# Properties predicted by machine learning

Calculations on the (0001) surface of PtZr₃ in P6₃/mmc with ML-r2SCAN yield a surface formation energy of 1.69 J m⁻².

Calculations on glassy Co₂₂Ta₃B₈N₆₇ (at.%) with ML-r2SCAN (remark: a learned potential made the glass; the modulus is about 15% above a fully relaxed glass's) yield an E-modulus of 87 GPa.

Calculations on P6₃/mmc TaS₂(0001) on top of P4̄3m Cu₃VSe₄(100) with ML-r2SCAN+rVV10 (remark: this method failed a lab check) yield a work per unit area to separate the interface into two free surfaces of 0.66 J m⁻².

With ML-r2SCAN+rVV10, we obtain for Mn₃As₆C₆S₃N₂ in C2/m a mean κ_lat at 300 K with no phonon–isotope scattering (r2SCAN phonon BTE) of 3.4 W/(m·K).

With ML-r2SCAN+rVV10, we obtain for CsCd2Cl5 in Cmcm a predicted energy gap of 3.43 eV.

Calculations on the amorphous Al₂O₃–largely disordered PbCo interface with ML-r2SCAN (remark: a learned potential made the glass) yield a rigid work of separation of 0.31 J m⁻².

Calculations on the (100) surface of TaPdCrO₆ in P4₂nm (from the bulk band edges) with ML-HSE06 yield an E_vac − E_VBM of 8.26 eV.

Calculations on the (001) surface of RuCuO₄ in I4₁/a with ML-r2SCAN yield a vacuum work function of 6.25 eV.

Calculations on Fm3̄m Cu(100) on top of Pm3̄m TiRu(111) with ML-r2SCAN+rVV10 (remark: this method failed a lab check) yield a work per unit area to separate the interface into two free surfaces of 3.80 J m⁻².

Calculations on Ca2Au4AgAl3 in P-4m2 with ML-r2SCAN yield a bulk elastic modulus of 85 GPa.

With ML-r2SCAN, we obtain for C₃H₁₂N₁₂O₃ in P1̄ an ε_s of 4.27.

Calculations on the ML MoS₂–amorphous Hf₀.₉Sc₀.₁O₁.₁₉N₀.₅₁ interface with ML-r2SCAN with hybrid band edges (remark: a learned potential made the glass; this method failed a lab check) yield a conduction band offset (insulator minus the semiconductor) of 1.95 eV.

Calculations on glassy B₂O₃–MgO–ZrO₂ (72.4 mol% B₂O₃, 19 mol% MgO, 8.6 mol% ZrO₂) with ML-r2SCAN+rVV10 (remark: a learned potential made the glass) yield an energy of formation from the elements of -2.65 eV/atom.

With ML-r2SCAN, we obtain for Sn₂Ir₂Ba₂N in C2/m a bulk elastic modulus of 55 GPa.

Calculations on dilute-limit La incorporation in Au in Fm3̄m with ML-r2SCAN yield an enthalpy of solution from the pure element of -2.16 eV.

Calculations on the ZrSiTe–ML MoSSe (S side down) interface with ML-r2SCAN+rVV10 with HSE06 band edges (remark: this method failed a lab check) yield an electron Schottky barrier of 0.63 eV.